# Estimates from a network trained on simulations for real and hypothetical materials

Within ML-r2SCAN shifted to the HSE06 gap, Ba3Ag2Sc2O5S2 [I4/mmm, No. 139] is found to have a birefringence Δn at 589 nm of 0.032. Zn2Sb2Cu [Immm, No. 71] was studied in ML-r²SCAN, where its imaginary part of the interband dielectric function at 1.25 eV equals 20.3. Within ML-r2SCAN+U, Ra3Fe2PtO9 [P-1] is found to have a mean phonon frequency of 275 cm^-1. Within ML-r²SCAN, Sc3ZrSr2N2 [I4/mmm, No. 139] is found to have a second-order elastic constant C44 of 24.0 GPa. NiSn2O5 [P21/m] was studied in ML-r2SCAN+U, where its density of states effective mass for electrons equals 0.29 m_e. Within ML-r2SCAN+U, MgMn4O8 [Imm2] is found to have a slope of ln(magnetic moment) vs. ln(volume) of 0.27. Sr2Zn3Ga5B2Ru2Pt [P4/nmm, No. 129] was studied in ML-r²SCAN, where its speed of longitudinal sound waves equals 4.76 km/s. Ce4Si3S12 [R3c] was studied in ML-vdW-DF3-opt2, where its magnetic moment per atom equals 0.133 μB/atom. Ru(0001)/NiGe(111) was studied in ML-r2SCAN+rVV10 (remark: this method failed a lab check), where its W_adh (upper limit 2 × metal surface energy) equals 3.71 J/m². Within ML-r²SCAN, Co4Ni8Ir3Pt12 [Imm2, No. 44] is found to have a cell volume per atom of 13.3 Å^3/atom. MnCaTe2 [R-3m, No. 166] (at 300 kelvin) was studied in ML-r2SCAN+rVV10, where its lattice contribution to the thermal conductivity equals 2.29 W/m-K. Hf2N2S [P63/mmc, No. 194] was studied in ML-r²SCAN, where its polaron effective mass m*_p (electron) equals 0.51 m_e.